Learned estimates of DFT results for possibly hypothetical materials:

Crystal  Space group  Theory  Result
CsLiAl4Sb2Te4  C2, No. 5  ML-DFT (r2SCAN)  orientation-averaged linear expansion coefficient α(300 K) 11.8 ×10⁻⁶ K⁻¹
Cs2SnGe  I-4c2  ML-DFT (r2SCAN)  orientation-averaged linear expansion coefficient α(300 K) 27.9 ×10⁻⁶ K⁻¹
Ca2HfTeO6  Fm-3m  ML-r2SCAN, quasi-harmonic to first order  average linear CTE at 300 K (r2SCAN) 9.0 ×10⁻⁶ K⁻¹
Pd9Cu2Au  P4/mmm, No. 123  ML-DFT (r2SCAN)  orientation-averaged linear expansion coefficient α(300 K) 12.9 ×10⁻⁶ K⁻¹
Be2MnO5(OH)  Pmn21, No. 31  ML-r2SCAN, quasi-harmonic to first order  average linear CTE at 300 K (r2SCAN) 8.7 ×10⁻⁶ K⁻¹
Ni6SiB2  Immm  ML-DFT (r2SCAN)  orientation-averaged linear expansion coefficient α(300 K) 10.3 ×10⁻⁶ K⁻¹
YZn7Mo4O17  P-1, No. 2  ML-r2SCAN, quasi-harmonic to first order  average linear CTE at 300 K (r2SCAN) 6.2 ×10⁻⁶ K⁻¹
ScSi2 (scandium disilicide)  Fddd, No. 70  ML-r2SCAN, quasi-harmonic to first order  average linear CTE at 300 K (r2SCAN) 11.5 ×10⁻⁶ K⁻¹
CaGa5  P63mc, No. 186  ML-DFT (r2SCAN)  orientation-averaged linear expansion coefficient α(300 K) 20.6 ×10⁻⁶ K⁻¹
BiAsO4 (bismuth arsenate)  C2/c, No. 15  ML-DFT (r2SCAN)  orientation-averaged linear expansion coefficient α(300 K) 11.2 ×10⁻⁶ K⁻¹
CaMn2P2  I4/mmm, No. 139  ML-r2SCAN, quasi-harmonic to first order  average linear CTE at 300 K (r2SCAN) 15.6 ×10⁻⁶ K⁻¹
BaV4O9  P4/n, No. 85  ML-r2SCAN+U  orientation-averaged linear expansion coefficient α(300 K) 12.2 ×10⁻⁶ K⁻¹
WB  Cmcm  ML-r2SCAN, quasi-harmonic to first order  average linear CTE at 300 K (r2SCAN) 5.7 ×10⁻⁶ K⁻¹
KLaTa2O7  Cmc21  ML-DFT (r2SCAN)  orientation-averaged linear expansion coefficient α(300 K) 9.3 ×10⁻⁶ K⁻¹
Pb2PtCl6  P21/c  ML-r2SCAN+rVV10, quasi-harmonic to first order  average linear CTE at 300 K (r2SCAN) 25.0 ×10⁻⁶ K⁻¹
TiB (titanium monoboride)  C2/m, No. 12  ML-DFT (r2SCAN)  orientation-averaged linear expansion coefficient α(300 K) 5.8 ×10⁻⁶ K⁻¹
ZrMnAu2  C2/m, No. 12  ML-r2SCAN, quasi-harmonic to first order  average linear CTE at 300 K (r2SCAN) 13.1 ×10⁻⁶ K⁻¹
Na7Th14SiN22  P63/mmc, No. 194  ML-r2SCAN, quasi-harmonic to first order  average linear CTE at 300 K (r2SCAN) 9.1 ×10⁻⁶ K⁻¹
PbMo  Pm-3m, No. 221  ML-r2SCAN, quasi-harmonic to first order  average linear CTE at 300 K (r2SCAN) 17.2 ×10⁻⁶ K⁻¹
CoNbO4  C2/m  ML-r2SCAN, quasi-harmonic to first order  average linear CTE at 300 K (r2SCAN) 3.2 ×10⁻⁶ K⁻¹
Cu5Sn  F-43m, No. 216  ML-r2SCAN, quasi-harmonic to first order  average linear CTE at 300 K (r2SCAN) 21.5 ×10⁻⁶ K⁻¹
Mg2Zr2Mn2NbV  R-3m, No. 166  ML-r2SCAN, quasi-harmonic to first order  average linear CTE at 300 K (r2SCAN) 11.5 ×10⁻⁶ K⁻¹
TiCO4  P2/c, No. 13  ML-r2SCAN, quasi-harmonic to first order  average linear CTE at 300 K (r2SCAN) 8.6 ×10⁻⁶ K⁻¹
Zr3V3Ga2N2  R-3m, No. 166  ML-r2SCAN, quasi-harmonic to first order  average linear CTE at 300 K (r2SCAN) 7.8 ×10⁻⁶ K⁻¹
Bi3Sb  Im-3m, No. 229  ML-r2SCAN, quasi-harmonic to first order  average linear CTE at 300 K (r2SCAN) 18.3 ×10⁻⁶ K⁻¹
Co4C  Pm-3m, No. 221  ML-DFT (r2SCAN)  orientation-averaged linear expansion coefficient α(300 K) 10.3 ×10⁻⁶ K⁻¹
HfFe4Si2  P-3m1, No. 164  ML-r2SCAN, quasi-harmonic to first order  average linear CTE at 300 K (r2SCAN) 9.1 ×10⁻⁶ K⁻¹
Sc5S6  C2/m, No. 12  ML-r2SCAN, quasi-harmonic to first order  average linear CTE at 300 K (r2SCAN) 11.4 ×10⁻⁶ K⁻¹
PaCoC2  P4/nmm  ML-r2SCAN, quasi-harmonic to first order  average linear CTE at 300 K (r2SCAN) 7.4 ×10⁻⁶ K⁻¹
Sr2MgGa  Fm-3m, No. 225  ML-DFT (r2SCAN)  orientation-averaged linear expansion coefficient α(300 K) 22.0 ×10⁻⁶ K⁻¹
FeAl2S4 (iron thioaluminate)  Pc, No. 7  ML-r2SCAN, quasi-harmonic to first order  average linear CTE at 300 K (r2SCAN) 7.6 ×10⁻⁶ K⁻¹
Y2MgSc2CuS8  P1, No. 1  ML-r2SCAN, quasi-harmonic to first order  average linear CTE at 300 K (r2SCAN) 10.3 ×10⁻⁶ K⁻¹